These calculated values have been blurred a little, so none is exact.

The approximate r2SCAN+rVV10 with HSE06 band edges value of the electron barrier from In2Se3-tet into SbI3 for 1L-SbI3/1L-In2Se3-tet is 0.3 eV.
[approximate HSE06 with spin–orbit coupling] The hole barrier from Al0.875Ga0.125Sb into Al0.0625Ga0.9375Sb for the interface of AlGaSb (Al fraction 0.875) with AlGaSb (Al fraction 0.0625), strained to GaSb (001) is -0.13 eV.
For Mo in Al at 750 K, we find the approximate r²SCAN segregation energy at the most favourable site to be about -0.56 eV.
Note that the approximate r2SCAN (Ansatz, on VASP's structure, k points: 4, spin orbit: False) electron barrier height shift for the Si0.5Ge0.5/amorphous Ti0.33(Si,Ge)0.67 interface (sample 4) with Sn in place of Si at site 1 of layer 4 (neighboring atoms: 1 Ge and 3 Si) is about 0.01 eV.
The value we adopt for the approximate r2SCAN+rVV10 with HSE06 band edges hole barrier from WTeS into BiOCl of BiOCl on WTeS (remark: this method failed a lab check: barrier for holes) is about 2.17 eV.
Within the approximate HSE approximation, the binding energy of the complex for Fermi energy at mid-gap (energy released on pairing) for F at an interstitial site next to B incorporated on the C sublattice in 4H-SiC takes the value about 0.6 eV.
Going by approximate r2SCAN (VASP, relaxed, spin orbit: False), the electron barrier height shift for In in a void on the film side of the a-Ti0.50Si0.50/Si interface (sample 4, site 1, coordinated by 2 Ti and 9 Si) should be -0.1 eV.
